Estimates for ideal, clean interfaces

## Nb3Ge(111) (Pm-3n) on top of PtSe2(0001) (P-3m1)
ML-r2SCAN+rVV10 results
work of separation (WoS): 2.41 J m⁻²

## NiAs(10-10) (P63/mmc) on top of MgB2(10-11) (P6/mmm)
ML-r2SCAN+rVV10 results
work of separation (WoS): 1.8 J m⁻²

## InGa3N4(010) (Cm) [wurtzite (11-20)] on top of NaN3(01-12) (R-3m)
ML-r2SCAN+rVV10 results
work of separation (WoS): 0.61 J m⁻²

## Sn(110) (I41/amd) on top of Ca3BN3(110) (P4/mmm)
ML-r2SCAN+rVV10 results
remark: this method failed a lab check: work of separation
work of separation (WoS): 0.94 J m⁻²

## NiSb2(101) (Pnnm) on top of TaN(100) (Fm-3m)
ML-r2SCAN+rVV10 results
work of separation (WoS): 1.62 J m⁻²

## W(100) (Im-3m) on top of RbTmO2(10-14) (R-3m)
ML-r2SCAN+rVV10 results
remark: this method failed a lab check: work of separation
work of separation (WoS): 1.79 J m⁻²

## I4/mmm In(110) on C2/c Pd5B2(100)
ML-r2SCAN+rVV10 results
work of separation (WoS): 2.77 J m⁻²

## Bi4Si3O12(100) (I-43d) on top of Rb2TeCl6(100) (Fm-3m)
ML-r2SCAN+rVV10 results
work of separation (WoS): 0.36 J m⁻²

## Ca(111) deposited on rock salt-structured SrO(110)
ML-r2SCAN+rVV10 results
remark: this method failed a lab check: a work of adhesion's change between two substrates
interfacial cleavage energy: 1.2 J m⁻²

## Cmc21 Mg2PN3(100) on I4122 CdAs2(110)
ML-r2SCAN+rVV10 results
work of separation (WoS): 0.9 J m⁻²

## Nb2B3(010) (Cmcm) on top of InP(110) (F-43m)
ML-r2SCAN+rVV10 results
remark: this method failed a lab check: work of separation
work of separation (WoS): 2.57 J m⁻²

## TbNiSb(110) (F-43m) on top of LaAlO3(11-20) (R-3c)
ML-r2SCAN+rVV10 results
work of separation (WoS): 1.46 J m⁻²